the Sc₂CuGe₂(011) surface (Pmma, no. 51) was studied in ML-DFT-r2SCAN, where its electron work function equals 3.86 eV. Within ML-r2SCAN+rVV10, Pt(001) on Ta2C(01−11) (anti-CdI2 structure) (remark: this method failed a lab check) is found to have a separation work of 5.07 J m⁻². the ZrZn₂/3C-SiC(001) interface was studied in ML-r2SCAN with HSE06 band edges (remark: this method failed a lab check), where its electron injection barrier equals 0.39 eV. Within ML-DFT-r2SCAN, ZnIn₄P₄S (P3m1, no. 156) is found to have a formation enthalpy of -0.45 eV/atom. Within ML-DFT-r2SCAN, Cu₆GeSi (Fm3̄m, no. 225) is found to have an estimated band-gap energy of 0.00 eV. amorphous Si96Au4 oxynitride with 87% N was studied in ML-r2SCAN+rVV10 (remark: a learned potential made the glass), where its Young's modulus equals 233 GPa. Within an ML model of the study of adsorption in HSE06 (starting from r2SCAN+rVV10's structures), the Y₂MnFe(112̄3) surface (R3m, no. 160) is found to have a DFT-HSE06 adsorption energy of atomic hydrogen of -0.98 eV. the TaNi₂/AlP(110) interface was studied in ML-DFT-r2SCAN, where its interfacial energy γ equals 1.01 J m⁻². Y₂Mg₂Ga₂Co₂Pd₃ (P3m1, no. 156) was studied in ML-DFT-r2SCAN, where its formation enthalpy equals -0.53 eV/atom. Hf₂Sc (P4₂/mnm, no. 136) was studied in ML-DFT-r2SCAN (remark: without LO-TO splitting), where its ω_max(Γ) equals 217 cm^-1. Zr3Pd4Cu2 (C2/m) was studied in ML-DFT-r2SCAN, where its formation enthalpy equals -0.55 eV/atom. amorphous Si₀.₄₀₂B₀.₂₅₆C₀.₃₄₁:H (18 at.% H, ρ = 2.275 g/cm³) was studied in ML-r2SCAN+rVV10 (remark: a learned potential made the glass), where its Young's modulus equals 166 GPa. Within ML-r2SCAN+rVV10, GaP(111)A (F4̄3m) on AlInP₂(001) (P4̄m2) [zincblende (100)] (remark: this method failed a lab check) is found to have an ideal work of separation (W_sep) of 2.00 J m⁻². Within ML-r2SCAN+rVV10, the WSi₂(101) (molybdenum disilicide type)–Ir(001) interface (remark: this method failed a lab check) is found to have a separation work of 5.15 J m⁻². Within ML-DFT-r2SCAN, a crystalline NbPt/HfSiO₄ stack (remark: a learned potential made the glass; this method failed a lab check) is found to have an effective workfunction Φ_eff of 4.55 eV. Mg₂ZrRh₃ (P4/mmm, no. 123) was studied in ML-DFT-r2SCAN, where its shear modulus G equals 66 GPa. Ra₂CaAl₂P₄ (P3̄, no. 147) was studied in ML-DFT-r2SCAN, where its electron effective mass m* equals 0.42 m₀. amorphous Si78K22 oxide was studied in ML-r2SCAN with HSE06's shift (remark: a learned potential made the glass; this method failed a lab check), where its estimated Tauc gap equals 6.55 eV. Within ML-r2SCAN+rVV10 with HSE06 band edges, a LuRh₂(110) (Fd3̄m)/RbGaO₂(101̄4) (R3̄m) stack (remark: this method failed a lab check) is found to have an electron injection barrier of 0.70 eV. GaSb₃O₆ (Cc, no. 9) was studied in ML-r2SCANh, where its ε∞ equals 4.18. Within ML-DFT-r2SCAN, NaAc₃CdO₆ (R3̄c, no. 167) is found to have a formation enthalpy of -2.89 eV/atom. As on Te's site in InTe (R3m) (in the growth that favours it most) was studied in ML-r2SCAN+rVV10 with HSE06 band edges (remark: further charges may be stable), where its formation energy ΔEf with the Fermi level at the center of the bandgap equals 0.32 eV. Within ML-HSE06 + SOC, GaAs0.75Sb0.25/ZnSe on GaAs(001) (remark: this method failed a lab check) is found to have a valence band step from the second layer to the first layer of 1.31 eV. Within ML-r2SCAN+rVV10, Nb₄AlC₃(0001) (P6₃/mmc) on BaTiO₃(110) (P4mm) (remark: this method failed a lab check) is found to have an ideal work of separation (W_sep) of 2.16 J m⁻².